Learned estimates of DFT results for known or invented materials (not simulated directly).

Q: What does ML-r2SCAN+rVV10 give for aluminum niobate (001) (C2/m)/hafnium oxide (111) (P21/c) (remark: this method failed a lab check)?
A: The work of separation W_sep is 1.71 J m-2.

Task: estimate the ML-r2SCAN result for β-chromium(III) arsenate.
Answer: high-frequency dielectric constant 4.21